These calculated values have been blurred a little, so none is exact.

Using approximate HSE06, we find that the (+/−) defect level above the top of the valence band for a F substitutional on O in zircon-type ZrSiO4 (remark: the host may rearrange around F_O(-1)) is 5.32 eV.
For a defect pair of a S substitutional on O and a C substitutional on O in monoclinic HfO2 (P21/c, monoclinic) (remark: C_O–S_O(+6) may not be converged; C_O–S_O(+4) may not be converged; a level of C_O–S_O may be missing), approximate PBE0 gives the (6+/4+) defect level above the top of the valence band as about 2.5 eV.
Going by approximate r2SCAN, the (+/0) defect level above the top of the valence band for a defect pair of a N substitutional on O and a Hf substitutional on Ga in monoclinic Ga2O3 should be about 0.97 eV.
What does approximate r2SCAN give for the (−/2−) defect level above the top of the valence band of a defect pair of a Zn substitutional on Al and a C substitutional on Al in corundum (Al2O3)? 4.5 eV.
System: a defect pair of a N substitutional on O and a C substitutional on Si in alpha-quartz SiO2 (P3221, trigonal) (remark: the host may rearrange around C_Si–N_O(+1)); functional: approximate PBE0; (+/0) defect level above the top of the valence band: 2.89 eV.
For reference, the approximate r2SCAN (+/0) defect level above the top of the valence band for a defect pair of a F substitutional on O and an Al substitutional on Si in low quartz (SiO2) is -0.27 eV.
In the approximate r2SCAN description of a defect pair of an interstitial H atom and a C substitutional on O in monoclinic ZrO2 (remark: C_O–H_i(+7) may not be converged; C_O–H_i(+5) may not be converged), the (7+/5+) defect level above the top of the valence band is 1.07 eV.
The approximate HSE06 data give the (−/2−) defect level above the top of the valence band for a defect pair of substitutional Si and substitutional Mg in C (Fd-3m, cubic) as about 4.70 eV.
